## monoclinic Nb6ZnFe6Co7P3 (C2/m)
ML-DFT-r2SCAN results
interband imaginary permittivity ε″ at 0.5 eV: 71